CaBiO₂Br [P2₁/m] was studied in ML-r²SCAN shifted to the HSE06 gap, where its refractive index at 589 nm equals 2.06.
C₁₀H₁₈MgN₁₂O₆ [P1̄] was studied in ML-r²SCAN+rVV10 shifted to the HSE06 gap, where its refractive index at 589 nm equals 1.76.
Within ML-r²SCAN+rVV10 shifted to the HSE06 gap, (ClO2F)2·HF [P1] is found to have a refractive index at 589 nm of 1.66.
Within ML-r²SCAN+rVV10 shifted to the HSE06 gap, C7H16Cr2O [P21212] is found to have a refractive index at 589 nm of 1.88.